A fitted model's guesses for known or invented materials.

the TiO2(100) [P4_2/mnm]/InGaO3(0001) [P6_3/mmc] heterojunction, coincidence cell 2 was studied in ML-r2SCAN+rVV10 with HSE06 band edges, where its E_v(TiO2) - E_v(InGaO3) equals 0.5 eV.
Within ML-r2SCAN, the (0 0 1) surface of tetragonal Gd2CoGa8 (P4/mmm) is found to have a surface energy γ of 1.1 J m⁻².
Within ML-r2SCAN, rhombohedral ZrSi2SnO8 (R3m) (at 300 K) is found to have a lattice contribution to thermal conductivity in the isotopically pure limit of 13 W m-1 K-1.
Within ML-r2SCAN, hexagonal TiPdB (P-62m) is found to have a shear modulus G of 103 GPa.
rhombohedral Li2AsNbO6 (R3) was studied in ML-r2SCAN, where its effective mass of electrons equals 1.1 m0.
Within ML-r2SCAN, tetragonal Cs6Rb2Ni3PdPtAu3 (P4/mmm) is found to have a shear modulus G of 7 GPa.
Substitutional Mo on the Nb site (MoNb) in triclinic NbS2ICl (P-1) was studied in an ML model of the study of a defect (r2SCAN+rVV10, against HSE06's band edges) (remark: further charges may be stable), where its formation energy of the defect with the Fermi level at mid-gap, under growth conditions that favour it equals 1.0 eV.
Within ML-r2SCAN, monoclinic H23C25N3O5 (Pm) (remark: without LO-TO splitting) is found to have a highest optical phonon frequency at Γ of 3384 1/cm.
tetragonal TiTcO4 (I-4m2) was studied in ML-r2SCAN+U, with HSE06's ε∞, where its static dielectric constant κ equals 31.
Within ML-r2SCAN with HSE06 band edges, substitutional Cl on the O site (ClO) in triclinic Li2W2O7 (P-1) (remark: further charges may be stable) is found to have a (+1/0) CTL above the VBM of 3.6 eV.
Within ML-r2SCAN, Ag and Co on each other's sites in AgCo2O4 (Fd-3m) (charge: 0) is found to have a defect formation energy E_form of a closely spaced antisite pair of 1.7 eV.
a ZrSiTe contact to 1L-PbI2 was studied in ML-r2SCAN+rVV10 with HSE06 band edges (remark: this method failed a lab check), where its Φ_Bn equals 0.7 eV.
Within ML-r2SCAN+rVV10, the (1 1 1) surface of cubic CsRbGeCl6 (F-43m) is found to have a valence band maximum below the vacuum level of 6.8 eV.
The (0 0 1) surface of tetragonal Hf5CuAu3 (I4mm) was studied in ML-r2SCAN, where its O adsorption energy (r2SCAN) equals -1.7 eV.
Within ML-r2SCAN+rVV10, a NdHg(100) [Pm-3m]/BaMgF4(010) [Cmc2_1] junction (remark: this method failed a lab check) is found to have a separation work of 0.7 J m⁻².
orthorhombic Ca2USe5 (Pnma) was studied in ML-r2SCAN+rVV10, where its hole mass equals 1.5 m0.